Rough figures, taken from calculations and perturbed at random

crystal; system; functional; (+3/0) defect level above the top of the valence band [eV]
monoclinic gallium(III) oxide; zinc–carbon defect pair (Zn_{Ga}–C_{O}); approximate hybrid DFT (HSE06); 2.53